Within ML-r2SCAN+rVV10, CaSnSe2O in P4/nmm is found to have an interband ε2 (1.25 eV) of 3.42. RhZnSn4 in I4/mcm was studied in ML-DFT (r2SCAN), where its interband ε2 (5 eV) equals 7.29. Ba2CaF6 in Cmce (calculated at 300 K) was studied in ML-DFT (r2SCAN), where its median speed (heat carriers) equals 2.27 km/s. ZrRh3B2 in P6/mmm was studied in ML-DFT (r2SCAN), where its absorption of a small sphere in water (700 to 1350 nm) equals 3.99 μm²/μm³.